Predictions of a model fitted to DFT for materials that may not exist.

Be2O7Rb2Si2 [Pnn2] by ML-HSE06 hybrid DFT -> predicted band gap 6.38 eV
GaN4Ta3 [Pm-3m] by ML-HSE06 hybrid DFT -> predicted band gap 0.00 eV